# A fitted model's guesses for known or invented materials

Compound & Method & Interfacial energy γ [J/m2] \\
\hline
NbO/H-terminated diamond(111) interface & ML-r2SCAN meta-GGA & -0.98 \\
ScNi/H-terminated diamond(111) interface & ML-r2SCAN meta-GGA & 0.37 \\
ScIr$_2$/BeTe(001) interface & ML-r2SCAN meta-GGA & 0.49 \\
EuSi2 on β-Ga2O3(001) & ML-r2SCAN meta-GGA & -1.78 \\
PdSi on GaN(000-1) & ML-r2SCAN meta-GGA & 1.17 \\
WIr/c-BN(110) interface & ML-r2SCAN meta-GGA & 4.24 \\
ScSe/AlGaAs$_2$(001) interface & ML-r2SCAN meta-GGA & 0.07 \\
Pt$_2$Ga$_3$/Si(110) interface, with Ag segregation & ML-r2SCAN meta-GGA & 0.71 \\
TiCu/InP(110) interface & ML-r2SCAN meta-GGA & -0.67 \\
Ti$_2$Ga$_3$/N-terminated diamond(001) interface & ML-r2SCAN meta-GGA & 2.12 \\
La$_2$Sb/BeTe(110) interface & ML-r2SCAN meta-GGA & -1.25 \\
NiSi on Ga2AsP(001) & ML-r2SCAN meta-GGA & 1.35 \\
Rh$_2$Sn/GaP(001) interface & ML-r2SCAN meta-GGA & 0.51 \\
Hf$_3$Rh$_5$/3C-SiC(001) interface & ML-r2SCAN meta-GGA & 1.47 \\
VNi$_3$/AlN(0001) interface & ML-r2SCAN meta-GGA & 2.54 \\
Zr$_2$Ni/InAlP$_2$(110) interface & ML-r2SCAN meta-GGA & -0.74 \\